1. Sn₂SSe in #26, temperature: 300: ML-r2SCAN+rVV10 mean lattice thermal conductivity with one isotope of each element at 300 K by the Boltzmann equation in r2SCAN 1.9 W/(m K)
2. NbMnRa₂O₆ in #139, temp. 300 K: ML-r2SCAN+U isotopically pure lattice thermal conductivity 6 W/(m K)
3. LaNbO₆Te in #2: ML-DFT (r2SCAN) mean lattice thermal conductivity with one isotope of each element at 300 K by the Boltzmann equation in r2SCAN 2.6 W/(m K)
4. potassium thiogallate in #15, temp. 300 K: ML-DFT (r2SCAN) isotopically pure lattice thermal conductivity 1.5 W/(m K)
5. ZnBe₁₁Ge₃O₁₈ in #1, temperature: 300: ML-DFT (r2SCAN) mean lattice thermal conductivity with one isotope of each element at 300 K by the Boltzmann equation in r2SCAN 36 W/(m K)
6. GaMgKP₂ in #10, temperature: 300: ML-DFT (r2SCAN) mean lattice thermal conductivity with one isotope of each element at 300 K by the Boltzmann equation in r2SCAN 4 W/(m K)
7. CsKSe in P4/nmm, at 300 K: ML-r2SCAN+rVV10 isotopically pure lattice thermal conductivity 0.9 W/(m K)
8. Ni₃FeY₂Ba₂O₁₀ in #15, temp. 300 K: ML-r2SCAN+U isotopically pure lattice thermal conductivity 2.5 W/(m K)
9. AlMg₃Sr₂Sb₇Se₁₇ in #2, temp. 300 K: ML-r2SCAN+rVV10 isotopically pure lattice thermal conductivity 0.6 W/(m K)
10. CdAlAsSe in P321, at 300 K: ML-DFT (r2SCAN) isotopically pure lattice thermal conductivity 5 W/(m K)
11. AlBeAsTe in #160, temperature: 300: ML-r2SCAN+rVV10 mean lattice thermal conductivity with one isotope of each element at 300 K by the Boltzmann equation in r2SCAN 72 W/(m K)
12. AlBe₂KF₈ in #166, temp. 300 K: ML-DFT (r2SCAN) isotopically pure lattice thermal conductivity 2.3 W/(m K)
13. NbC₂H₆SeCl₅ in #15, temp. 300 K: ML-r2SCAN+rVV10 isotopically pure lattice thermal conductivity 0.9 W/(m K)
14. Au₂BeSiTe₄ in #82, temperature: 300: ML-r2SCAN+rVV10 mean lattice thermal conductivity with one isotope of each element at 300 K by the Boltzmann equation in r2SCAN 0.5 W/(m K)
15. SnNaKO₂ in #66, temp. 300 K: ML-r2SCAN+U isotopically pure lattice thermal conductivity 2.0 W/(m K)
16. Rb3AmO4 in P2/c, at 300 K: ML-r2SCAN+U isotopically pure lattice thermal conductivity 1.6 W/(m K)
17. MnTlAs₃S₆ in #159: ML-r2SCAN+rVV10 mean lattice thermal conductivity with one isotope of each element at 300 K by the Boltzmann equation in r2SCAN 0.7 W/(m K)
18. Mn₂CuS₃ in #72, temp. 300 K: ML-DFT (r2SCAN) isotopically pure lattice thermal conductivity 5 W/(m K)
19. Sr2MnAs2 in Ibam, at 300 K: ML-DFT (r2SCAN) isotopically pure lattice thermal conductivity 2.7 W/(m K)
20. Nb₂K₄Si₈O₂₃ in #2, temp. 300 K: ML-DFT (r2SCAN) isotopically pure lattice thermal conductivity 1.2 W/(m K)
21. RhFe₃Mg₂O₈ in #166, temp. 300 K: ML-r2SCAN+U isotopically pure lattice thermal conductivity 23 W/(m K)
22. LaSb₃P₆O₂₄ in #146, temp. 300 K: ML-DFT (r2SCAN) isotopically pure lattice thermal conductivity 1.4 W/(m K)
23. Ba2SnO4 in P42/nmc, at 300 K: ML-DFT (r2SCAN) isotopically pure lattice thermal conductivity 4 W/(m K)
24. SnBaI₄ in #12: ML-r2SCAN+rVV10 mean lattice thermal conductivity with one isotope of each element at 300 K by the Boltzmann equation in r2SCAN 0.6 W/(m K)
25. SrAs2O6 in Im-3m, at 300 K: ML-DFT (r2SCAN) isotopically pure lattice thermal conductivity 13 W/(m K)
26. Ra₇GeB₆O₁₈ in #148, temp. 300 K: ML-DFT (r2SCAN) isotopically pure lattice thermal conductivity 0.9 W/(m K)
27. ThIn₂O₄ in #123, temperature: 300: ML-DFT (r2SCAN) mean lattice thermal conductivity with one isotope of each element at 300 K by the Boltzmann equation in r2SCAN 13 W/(m K)
28. SnIn₂CuO₆ in #146, temp. 300 K: ML-r2SCAN+U isotopically pure lattice thermal conductivity 7 W/(m K)
29. BaAl2Te4 in P4bm: ML-r2SCAN+rVV10 mean lattice thermal conductivity with one isotope of each element at 300 K by the Boltzmann equation in r2SCAN 1.3 W/(m K)
30. MoCoSeO₆ in #81, temp. 300 K: ML-r2SCAN+U isotopically pure lattice thermal conductivity 2.3 W/(m K)
31. Dy₂CaTe₄ in #12, temperature: 300: ML-r2SCAN+rVV10 mean lattice thermal conductivity with one isotope of each element at 300 K by the Boltzmann equation in r2SCAN 3.0 W/(m K)
32. Ba₃O₂Te in #63, temp. 300 K: ML-DFT (r2SCAN) isotopically pure lattice thermal conductivity 1.7 W/(m K)